BaAgScS3 (Cmcm, orthorhombic) was studied in ML-DFT (r2SCAN), where its mean phonon frequency equals 166 cm-1.

Within ML-DFT (r2SCAN), Li2GeO3 (C2/c) is found to have an electron density of states mass of 0.51 m_e.

Within ML-DFT (r2SCAN), Ca2Y3Cu2Ge8Pd (Cmcm, orthorhombic) is found to have a predicted band gap with spin-orbit coupling of 0.00 eV.

Within ML-DFT (r2SCAN), IrSi2Al6 (P-62m, hexagonal) is found to have a reflectance (650 nm) of 59.4 %.

Within ML-DFT (r2SCAN), Al15Ga4Te5Ir24 (Cmmm, orthorhombic) is found to have an elastic constant (C11) of 313 GPa.

the In0.0625Ga0.9375As0.25Sb0.75/Hg0.1875Cd0.8125Se heterojunction, coherently strained to (110)-oriented MgS0.6875Se0.3125 was studied in ML-HSE06 + spin-orbit coupling, where its predicted first layer's gap equals 0.508 eV.

Within ML-DFT (r2SCAN), Nb4AsRu (P4/mmm) is found to have an elastic constant (C13) of 142 GPa.

a-Al–Sc–O–N (44.6 at.% Al, 5 at.% Sc, 2.5 at.% O and 47.9 at.% N) was studied in ML-r2SCAN+rVV10 (remark: a learned potential made the glass), where its mean bond length equals 1.927 Å.

NaAl(NH2)4 (C2/c, monoclinic) was studied in ML-r2SCAN + spin-orbit coupling, where its r2SCAN gap with the coupling equals 3.67 eV.

Within ML-r2SCAN+rVV10, the CuPd (110)/orthorhombic perovskite-structured YAlO3 (001) interface (remark: this method failed a lab check) is found to have a contact angle of 104 degrees.

Within ML-DFT (r2SCAN), AgInGeS4 (I-4, tetragonal) is found to have a hole polaron binding of 48 meV.

Ti3VSn2 (P4/mmm) was studied in ML-DFT (r2SCAN), where its elastic constant (C11) equals 163 GPa.